Surrogate-model predictions

[ML-r2SCAN+rVV10] Ca(111) on top of Fe2P-structured Pd2Si(0001) (remark: this method has passed no lab check, and failed one on pairs that react): work of separation = 2.25 J/m²
[ML-r2SCAN+rVV10] Ta(110) on top of SrO-terminated cubic perovskite-structured SrTiO3(001) (remark: this method failed a lab check: a work of adhesion's change between two substrates): work of separation = 1.63 J/m²
[ML-r2SCAN+rVV10] VRh3(100)/LiC(011) (remark: this method failed a lab check: work of separation): work of separation = 2.03 J/m²
[ML-r2SCAN+rVV10] P-3m1 Ti2O(10-10) on Pnma TlF3(010) (remark: this method failed a lab check: work of separation): work of separation = 8.19 J/m²
[ML-r2SCAN+rVV10] Ti6Ge5(011)/GeSe(100) (remark: this method failed a lab check: work of separation): work of separation = 1.94 J/m²
[ML-r2SCAN+rVV10] Sn(101)/V2GaC(0001): work of separation = 3.32 J/m²
[ML-r2SCAN+rVV10] YNi2(110)/ZrIr3(100): work of separation = 4.87 J/m²
[ML-r2SCAN+rVV10] MgBe2N2(0001)/CaPtF6(01-12): work of separation = 0.88 J/m²